At the ML model of a dielectric-dependent hybrid + spin-orbit coupling level, β-(In$_x$Ga$_{1-x}$)$_2$O$_3$ (x = 0.25)/β-Al$_{0.25}$In$_{0.25}$Ga$_{1.5}$O$_3$, pseudomorphic on β-Ga$_2$O$_3$(010) (remark: this method failed a lab check) shows a hole barrier from the first layer into the second of 0.0 eV.

According to an ML model of a dielectric-dependent hybrid + spin-orbit coupling, SrHfO$_3$/BaSn$_x$Ge$_{1-x}$O$_3$ (x = 0.5), pseudomorphic on PbHf$_{0.25}$Sn$_{0.75}$O$_3$(001) (remark: this method failed a lab check) has a hole barrier from the first layer into the second of -0.3 eV.

According to an ML model of a dielectric-dependent hybrid + spin-orbit coupling, β-Al$_{0.75}$In$_{0.5}$Ga$_{0.75}$O$_3$/β-Al$_x$In$_{1-x}$GaO$_3$ (x = 0.75), pseudomorphic on β-Al$_{0.5}$Ga$_{1.5}$O$_3$(010) (remark: this method failed a lab check) has a hole barrier from the first layer into the second of 0.0 eV.

According to an ML model of a dielectric-dependent hybrid + spin-orbit coupling, β-Al$_{0.25}$In$_{0.25}$Ga$_{1.5}$O$_3$/β-AlIn$_x$Ga$_{1-x}$O$_3$ (x = 0.25), pseudomorphic on β-Lu$_{0.25}$Ga$_{1.75}$O$_3$(010) (remark: this method failed a lab check) has a hole barrier from the first layer into the second of 0.1 eV.